Rough figures, taken from calculations and perturbed at random.

This section concerns the Ag–vacancy pair moving on the Pt sublattice in platinum, whose Q_d in approximate r²SCAN is 1.83 eV.
For the complex formed by substitutional Ca on the Hf site and Cu in an interstitial position (Ca(Hf)–Cu(i)) in monoclinic hafnia, the approximate HSE06 pair binding energy (energy released on pairing) for E_F at midgap is about 1.09 eV.
For reference, the approximate r²SCAN metastable (−1/0) acceptor level above the valence band for the complex formed by substitutional N on the O site and Cu in an interstitial position (N(O)–Cu(i)) in alpha-quartz silica is 6.5 eV.
Entry for substitutional B on the Mg site (B(Mg)) in magnesium oxide: approximate PBE0 (−1/0) acceptor level above the valence band = about 6.73 eV.
Going by approximate HSE06, the pair binding energy (energy released on pairing) for neutral pair from neutral constituents for the complex formed by substitutional P on the Si site and substitutional P on the Si site (P(Si)–P(Si)) in zinc-blende GeSi (compositionally ordered alloy) (remark: P_Si–P_Si can rearrange into a lower defect; P_Si(+1) can rearrange into a lower defect) should be -0.1 eV.
System: tetragonal Ta2Ni(110) deposited on tetragonal TeO2(101) (remark: this method failed a lab check: a barrier's change between two metals on one substrate); functional: approximate r2SCAN+rVV10 with HSE06 band edges; p-type Schottky barrier height: about 3.33 eV.
The value we adopt for the approximate r²SCAN E_m (3D, upper bound) of Sb migration by the interstitial mechanism in ZrSiO4 (I41/amd, zircon-type, charge -1) is 1.2 eV.
Density functional theory with approximate r2SCAN+rVV10 with HSE06 band edges puts the p-type Schottky barrier height for cubic TiRu(110) deposited on chalcopyrite CuAlTe2(110) (remark: this method failed a lab check: a barrier's change between two metals on one substrate) at 1.08 eV.
Within approximate r²SCAN, the migration barrier for 3D diffusion for diffusion of interstitial Ge in gallium phosphide (charge state 0) comes to about 0.71 eV.
Here the free energy of grain boundary segregation for Cd in Ta at 550 K is given by approximate r²SCAN as -0.5 eV.
Question: For Ge/In0.4375Al0.5625As0.1875P0.8125, strained to Ge (110) (remark: this method failed a lab check: barrier for electrons), what is the E_c(second layer) - E_c(first layer) in approximate HSE06 with spin–orbit coupling? Answer: -0.27 eV.
Within approximate HSE06 with spin–orbit coupling, the E_c(second layer) - E_c(first layer) for ZnS0.1875Te0.8125/ZnSe0.3125Te0.6875 on ZnS0.1875Te0.8125(001) comes to 0.0 eV.
